Properties predicted by machine learning for known or invented materials (not first-principles results):

At the ML-r2SCAN+rVV10 level, the MoMnSO6 bilayer (remark: this method failed a lab check) shows a work of separation of 0.409 J/m².